Surrogate-model predictions

monoclinic ZrO₂, substitutional Mg impurity at the Zr site neighboring a substitutional Sn impurity at the Zr site / ML-estimated HSE06 (remark: shallow levels aren't counted) / (2-/4-) charge transition level above the VBM: 4.45 eV
zinc-blende AlAs (F-43m), F on As's site next to In on Al's site / ML-predicted HSE06 (remark: shallow levels aren't counted) / (+/0) charge transition level above the VBM: 0.85 eV
diamond cubic Si (Fd-3m), interstitial C next to interstitial Cu / ML-estimated HSE06 (remark: shallow levels aren't counted) / (0/-) charge transition level above the VBM: 0.8 eV
bromellite (BeO), substitutional P impurity at the O site neighboring an interstitial N atom / estimated HSE06 (remark: shallow levels aren't counted) / (0/-) charge transition level above the VBM: 5.08 eV
indium gallium zinc oxide (InGaZnO₄) (P2/m), substitutional B impurity at the Zn site neighboring an interstitial Cr atom, ordered alloy / ML-estimated HSE06 (remark: shallow levels aren't counted) / (2+/+) charge transition level above the VBM: 2.33 eV
HfZrO4 (Pc), N on O's site next to interstitial Cu, an ordered alloy / surrogate HSE06 (remark: shallow levels aren't counted) / (0/2-) charge transition level above the VBM: 5.02 eV
cubic BAs, substitutional Cu impurity at the B site neighboring a substitutional Y impurity at the B site / ML-HSE06 (remark: shallow levels aren't counted) / (0/-) charge transition level above the VBM: 0.64 eV
zinc-blende SiGe (F-43m), Be on Si's site next to a vacancy of Si, an ordered alloy / ML-predicted HSE06 (remark: shallow levels aren't counted) / (2-/3-) charge transition level above the VBM: 0.88 eV
zinc-blende GaAs, substitutional Te impurity at the As site neighboring an interstitial Cl atom / surrogate HSE06 (remark: shallow levels aren't counted) / (2+/0) charge transition level above the VBM: 0.35 eV
α-GaN, substitutional Ag impurity at the Ga site neighboring a substitutional C impurity at the N site / estimated HSE06 (remark: shallow levels aren't counted) / (2+/+) charge transition level above the VBM: 1.04 eV
θ-Al₂O₃, substitutional As impurity at the Al site neighboring a substitutional Ti impurity at the Al site / surrogate HSE06 (remark: shallow levels aren't counted) / (3+/2+) charge transition level above the VBM: 2.52 eV
monoclinic HfO₂ (P2₁/c), substitutional Si impurity at the O site neighboring an interstitial N atom / ML-HSE06 (remark: shallow levels aren't counted) / (5+/3+) charge transition level above the VBM: 1.8 eV
zircon-type HfSiO₄, substitutional P impurity at the Si site neighboring an interstitial Cl atom / ML-predicted HSE06 (remark: shallow levels aren't counted) / (0/2-) charge transition level above the VBM: 5.75 eV
wurtzite AlN (P63mc), Sn on Al's site next to Ti on Al's site / estimated HSE06 (remark: shallow levels aren't counted) / (-/2-) charge transition level above the VBM: 5.42 eV
rhombohedral LaAlO₃ (R3̄c), substitutional N impurity at the O site neighboring a substitutional Na impurity at the La site / surrogate HSE06 (remark: shallow levels aren't counted) / (3+/2+) charge transition level above the VBM: 0.45 eV
diamond-cubic Ge (Fd3̄m), Sb on a lattice site neighboring an interstitial Na atom / estimated HSE06 (remark: shallow levels aren't counted) / (2+/0) charge transition level above the VBM: 0.62 eV
molybdenite (MoS₂) (P6₃/mmc), substitutional Cl impurity at the S site neighboring a substitutional Sc impurity at the Mo site / surrogate HSE06 (remark: shallow levels aren't counted) / (0/-) charge transition level above the VBM: 0.17 eV
4H-SiC (P63mc), Nb on C's site next to interstitial Cr / estimated HSE06 (remark: shallow levels aren't counted) / (0/-) charge transition level above the VBM: 2.96 eV
zinc-blende InP (F4̄3m), substitutional Ag impurity at the In site neighboring a substitutional Mo impurity at the In site / ML-predicted HSE06 (remark: shallow levels aren't counted) / (0/-) charge transition level above the VBM: 0.89 eV
β-Ga2O3 (C2/m), C on O's site next to Sc on Ga's site / ML-HSE06 (remark: shallow levels aren't counted) / (+/0) charge transition level above the VBM: 2.52 eV
cubic CeO₂, substitutional P impurity at the Ce site neighboring a substitutional Se impurity at the O site / ML-predicted HSE06 (remark: shallow levels aren't counted) / (-/3-) charge transition level above the VBM: 3.41 eV
wurtzite ZnO (P6₃mc), substitutional Sn impurity at the Zn site neighboring a substitutional Sr impurity at the Zn site / estimated HSE06 (remark: shallow levels aren't counted) / (2+/+) charge transition level above the VBM: 2.4 eV
C (Fd-3m), vacancy of C next to interstitial Ni / surrogate HSE06 (remark: shallow levels aren't counted) / (0/-) charge transition level above the VBM: 2.6 eV
rutile (TiO₂), substitutional Ca impurity at the Ti site neighboring a substitutional Nb impurity at the Ti site / surrogate HSE06 (remark: shallow levels aren't counted) / (+/-) charge transition level above the VBM: 0.5 eV